Estimates, from a fitted model

# ML-estimated thermal conductivity λ [W m⁻¹ K⁻¹]; ML-estimated Debye temperature [K]; ML-estimated shear modulus [GPa]; ML-estimated highest zone-center phonon frequency [cm⁻¹]
ZnHgS$_2$ | 1.4 220 24 340
Eu2Zn2As0.04P2.96 | 2.0 300 40 309
Ni$_2$CaKF$_7$ | 2.5 430 36 556
LiCrSe$_2$ (No. 160) | 1.6 280 31 320
Ca$_2$BiPO$_6$ (No. 63) | 1.7 370 37 1015
Rb0.68Ag0.3In0.94Ga0.06Te2 | 0.46 140 11 205
HgEuGeS$_4$ | 1.1 210 19 396
Cd$_{0.47}$Ba$_{0.53}$S | 1.3 230 23 294